Machine-learning estimates, not calculations

formula & method & remark & work of separation [J/m²] \\
\hline
Au(111)/MgBe2N2(10-11) junction & surrogate r2SCAN+rVV10 & this method failed a lab check: work of separation & 0.86 \\
PtSi(101)/CsPbCl3(110) junction & surrogate r2SCAN+rVV10 & this method failed a lab check: work of separation & 0.66 \\
Re(0001) in contact with RuSi(110) & surrogate r2SCAN+rVV10 & this method has passed no lab check, and failed one on pairs that react & 4.68 \\
Cr3C(011)/ZrSi(010) junction & surrogate r2SCAN+rVV10 & - & 4.07 \\
Cmcm CrB(010) on Fd-3m Ge(100) & surrogate r2SCAN+rVV10 & this method failed a lab check: work of separation & 3.91 \\
Cu3Au(111) on LiAlO2(100) (γ-LiAlO2 structure) & surrogate r2SCAN+rVV10 & this method failed a lab check: a work of adhesion's change between two substrates & 0.56 \\
F-43m InSb(100) on P-4m2 CdZnTe2(100) [zincblende (110)] & surrogate r2SCAN+rVV10 & - & 0.5 \\
P4/mmm TaRu(111) on F-43m AlP(111)A & surrogate r2SCAN+rVV10 & this method failed a lab check: work of separation & 3.3 \\
ε-GaSe(0001)/Er2O2Se(01-11) junction & surrogate r2SCAN+rVV10 & - & 0.3 \\
Fd-3m LaRh2(111) on P63/mmc Tl(10-11) & surrogate r2SCAN+rVV10 & - & 1.97 \\
P63/mmc AuSn(10-10) on P4/mmm SrNb4O6(001) & surrogate r2SCAN+rVV10 & - & 1.07 \\
P6222 NbSi2(10-10) on Fm-3m Rb2Se(110) & surrogate r2SCAN+rVV10 & this method failed a lab check: work of separation & 0.97 \\
Fd-3m LaNi2(111) on Pm-3m MgPd(111) & surrogate r2SCAN+rVV10 & - & 2.38 \\
NbAs(001)/LaYO3(001) junction & surrogate r2SCAN+rVV10 & this method failed a lab check: work of separation & 2.6 \\
PrB6(111)/Ta2Si(112) junction & surrogate r2SCAN+rVV10 & - & 3.33 \\
La2O2Se(01-11)/monoclinic HfO2(10-1) junction & surrogate r2SCAN+rVV10 & - & 1.43 \\
Fe(110)/ScSb(100) junction & surrogate r2SCAN+rVV10 & - & 2.37 \\
NbO(100)/Ti2C(100) junction & surrogate r2SCAN+rVV10 & - & 5.29 \\
P21/m Ir4Si5(100) on Pnnm Pd2B(110) & surrogate r2SCAN+rVV10 & - & 2.48 \\
HfTe2(0001)/Ti(10-11) junction & surrogate r2SCAN+rVV10 & - & 1.7 \\
VNi3(101)/Zr5Si3(10-11) junction & surrogate r2SCAN+rVV10 & - & 4.59 \\
Fe(111)/Au(110) junction & surrogate r2SCAN+rVV10 & - & 3.38 \\
Mg(0001) in contact with Mo-terminated SrMoO3(001) & surrogate r2SCAN+rVV10 & this method has passed no lab check, and failed one on pairs that react & 1.52 \\
Sc5Si3(10-10)/YPd3(110) junction & surrogate r2SCAN+rVV10 & - & 3.91 \\
Pb(001) on Sr-ended SrHfO3(010) (orthorhombic perovskite structure) & surrogate r2SCAN+rVV10 & this method failed a lab check: a work of adhesion's change between two substrates & 0.6 \\
CoSi(100)/Mo(100) junction & surrogate r2SCAN+rVV10 & - & 4.86 \\
Cr3C(011)/AgGaS2(110) junction & surrogate r2SCAN+rVV10 & this method failed a lab check: work of separation & 2.85 \\
Ti2GaC(0001)/NbAs(001) junction & surrogate r2SCAN+rVV10 & - & 4.31 \\
VH2(110)/Au(110) junction & surrogate r2SCAN+rVV10 & - & 2.46 \\
PtIn2(110)/NbTe4(100) junction & surrogate r2SCAN+rVV10 & - & 0.89 \\
Cu(001) in contact with PbWO4(101) & surrogate r2SCAN+rVV10 & this method failed a lab check: a work of adhesion's change between two substrates & 0.72 \\
Fm-3m Co2MnSi(111) on Fm-3m Mg2Ge(111) & surrogate r2SCAN+rVV10 & this method failed a lab check: work of separation & 2.38 \\